Output of a DFT surrogate for real and hypothetical materials (not calculations).

VPd4Bi4 (P-43m) | ML-r²SCAN | formation energy: -0.17 eV per atom
Imm2 Cu2GeTe3(101) on 6H SiC(0001)B | ML-r2SCAN+rVV10 (remark: this method failed a lab check) | work of separation: 2.13 J/m²
La6HfAl5BiO20 (P2_1/c) | ML-r²SCAN | hole mass: 3.3 m_e
Se0.66As0.29Sb0.05 glass | an ML model of a learned potential | density: 4.37 g/cm³
solid solution of technetium in nickel at a temperature of 750 K | ML-r²SCAN | free energy of segregation to grain boundaries: -0.22 eV
Zn2Ag2SeSF2 (P4mm), V_Ag migration, ion charge: 1, path: the easiest | ML-r2SCAN on a learned potential's paths | migration barrier: 0.05 eV
interface between largely disordered BeIr and a-HfO2, with 2 interfacial O atoms per nm² | ML-r²SCAN (remark: a learned potential made the glass; this method failed a lab check) | effective work function: 4.45 eV
CaAu2S2 (Pnnm) | ML-HSE06 | predicted band gap: 2.45 eV
Y8P3OS4 (R-3m) | ML-r²SCAN | shear modulus: 62 GPa
Cd4MgTe5 (Pm-3n) | ML-r2SCAN+rVV10, without spin-orbit coupling, over all directions | mean electron effective mass: 0.138 electron masses
CaZrS3 (calcium zirconium sulfide) (R-3), Nb_Zr | ML-HSE06 (remark: further charges may be stable) | transition level above valence band (0/-1): 2.29 eV
YRh in contact with GaAs(110) | ML-r2SCAN with HSE06 band edges (remark: this method failed a lab check) | electron barrier: 0.47 eV